Estimates, from a fitted model

Each compound, then its ML-estimated static dielectric constant ε_s
GeC, 10
Sr₃CaNb₂O₉, 33
Ba3PrNb3O12, 47
CoTeFeO6, 15
AlGeB₂, 19
BVO₄, 7.2
K₂Ni₃Se₄, 12
PbZr0.11Ti0.89O3, 120
Sr₂CdSi₂S₇, 10
ZnMnPt₂O₆, 12
O7Ti3Zn, 21
GdHoO3, 22
Ce₂AlInBi₂O₉, 29
Li₃Ta₀.₆Cl₀.₄B₀.₀₅₉O₄.₀₈₉, 12
Cu₉S₅Pb₆O₃₀, 13
K₂Cr₂Se₇, 11